Predictions of a model fitted to DFT for real and hypothetical materials (not first-principles results)

Within ML-DFT-HSE06, the (010) surface of Rb3BaSn3S10 (Cm) (from the bulk band edges) is found to have an ionization potential of 5.7 eV.

The (20-21) surface of TmCo3Si2 (P6/mmm) was studied in ML-DFT-r2SCAN, where its work function Φ equals 4.2 eV.

A v_O center in GdYH₂O₂ (I4̄2d) was studied in ML-r2SCAN with HSE06 band edges (remark: further charges may be stable), where its (+/0) charge transition level above the VBM equals 3.4 eV.

the Cu(110)–PtS₂ monolayer interface was studied in ML-r2SCAN+rVV10, where its unrelaxed work of separation W_sep equals 1.4 J m-2.

Within ML-r2SCAN, quasi-harmonic to first order, Zr₆GaGe₆AsC₂ (P6̄m2) is found to have a mean linear thermal expansion coefficient at 300 K from r2SCAN of 10 ×10⁻⁶ K⁻¹.

A Mg_Mn center in Mg₃Ti₂Mn₃Cu₄Se₁₂ (P2₁/c) (optimal growth conditions for forming the defect) was studied in ML-r2SCAN with HSE06 band edges (remark: further charges may be stable), where its formation energy (EF = Eg/2) equals 0.1 eV.

Within ML-DFT-r2SCAN, a neutral v_Ho center in HoTa₇O₁₉ (P6̄c2) (holmium-rich environment) is found to have an E_form of 14.6 eV.

the (111̄) Ga₄GeSb₂S surface (P1) (from the bulk band edges) was studied in ML-DFT-r2SCAN, where its ionization potential equals 4.9 eV.

Within ML-HSE06 + spin-orbit coupling, GaAs0.75Sb0.25/AlAs0.875Sb0.125 on InP(001) (remark: this method failed a lab check) is found to have a band offset CBM(AlAs₀.₈₇₅Sb₀.₁₂₅) − CBM(GaAs₀.₇₅Sb₀.₂₅) of 0.3 eV.

Within ML-DFT-r2SCAN, Nb₃P₂N₂ (P6̄m2) is found to have an E_form of -1.0 eV per atom.

ScV6Sn4 (R-3m) was studied in ML-DFT-r2SCAN, where its E_form equals -0.2 eV per atom.

Within ML-DFT-r2SCAN, La₂AlPdAu (P4mm) is found to have an ωp of 3.5 eV.

Y₃AlGa₃As₂ (P6̄2m) was studied in ML-DFT-r2SCAN, where its K0 equals 77 GPa.

AgScHf₂S₆ (P3̄1m) was studied in ML-r2SCAN+rVV10 (remark: without LO-TO splitting), where its ω_max(Γ) equals 346 1/cm.

Within ML-DFT-r2SCAN, BaNi₃Sb₂As (P4₂/mmc) is found to have a predicted band-gap energy of 0.0 eV.

amorphous C62B19O19 at 2.384 g/cm³ was studied in ML-r2SCAN+rVV10 (remark: a learned potential made the glass), where its formation energy equals -0.2 eV per atom.

MnSnCaO₄ (P4₁22) was studied in ML-r2SCAN+U, where its G equals 46 GPa.

the ZrSiTe–WSSe monolayer (Se side down) interface was studied in ML-r2SCAN+rVV10 with HSE06 band edges (remark: this method failed a lab check), where its ΦBn equals 1.6 eV.

a-Nd₀.₇Ta₀.₃S₁.₈ on top of WS₂ monolayer was studied in ML-r2SCAN with hybrid band edges (remark: a learned potential made the glass; this method failed a lab check; 4f levels left out), where its conduction-band offset ΔEc (Nd₀.₇Ta₀.₃S₁.₈ relative to WS₂) equals 1.2 eV.

arsenic-antimony-selenium-sulfur glass (30 at.% As, 28 at.% Sb, 13 at.% Se and 29 at.% S) was studied in ML-DFT-HSE06 (remark: a learned potential made the glass), where its predicted Eg excluding tail states equals 1.9 eV.

Within ML-r2SCAN+rVV10, Si₃₇.₆Al₂.₈O₁₉.₆N₃₉.₉ glass (remark: a learned potential made the glass) is found to have an elastic modulus of 202 GPa.

Within ML-r2SCAN+rVV10 with HSE06 band edges, Mo(110) on MgO(110) (rock salt structure) is found to have a ΦBn of 2.6 eV.

amorphous Si62P25Zr13 oxide was studied in ML-r2SCAN with HSE06's shift (remark: a learned potential made the glass; this method failed a lab check), where its predicted Eg (Tauc) equals 6.1 eV.

Within ML-r2SCAN+rVV10, a ThNi₂(101̄0)/Ba₃As₂O₈(011̄2) stack (remark: this method failed a lab check) is found to have a separation work of 1.4 J m-2.

the Ga₀.₅₆₂₅In₀.₄₃₇₅As/Ga₀.₆₂₅Al₀.₃₇₅Sb heterojunction (substrate: GaAs(001)) was studied in ML-HSE06 + spin-orbit coupling (remark: this method failed a lab check), where its band offset CBM(Al₀.₃₇₅Ga₀.₆₂₅Sb) − CBM(In₀.₄₃₇₅Ga₀.₅₆₂₅As) equals 0.4 eV.

Within an ML model of a learned potential, Mg₄₆.₇Y₄.₆O₃₉N₉.₇ glass is found to have a dens. of 3.1 g/cm^3.

amorphous La52Sb26Al22 oxynitride with 28% N was studied in ML-r2SCAN with HSE06's shift (remark: a learned potential made the glass; this method failed a lab check), where its predicted Eg (Tauc) equals 3.3 eV.

Zn₂₇Pb₁₅.₂Si₅.₂O₅₂.₆ glass was studied in ML-r2SCAN+rVV10 (remark: a learned potential made the glass), where its elastic modulus equals 51 GPa.

monolayer GaTe on Ca2N was studied in ML-r2SCAN+rVV10 with HSE06 band edges (remark: this method failed a lab check), where its ΦBn equals 0.5 eV.

Migration of the Ge vacancy in Na₅GeP₃ (P2₁/c) (ion charge: 3, path: the easiest) was studied in ML-HSE06 on a learned potential's paths, where its activation energy for migration equals 1.2 eV.

AgAu₃Zn₈ (Fmmm) was studied in ML-DFT-PBEsol, where its predicted band-gap energy equals 0.0 eV.

Within ML-DFT-r2SCAN, Ca₂Nb₃VNi₃Se₈ (R3̄m) is found to have a K0 of 83 GPa.